Estimated by a model fitted to DFT

| Compound | Functional | Work of separation [J/m²] |
|---|---|---|
| cubic C(100) on top of orthorhombic GdAlO$_{3}$(001) | surrogate r2SCAN+rVV10 | 2.16 |
| cubic Nb$_{3}$Al$_{2}$C(110) on top of tetragonal Ta$_{5}$Ge$_{3}$(110) | surrogate r2SCAN+rVV10 | 4.4 |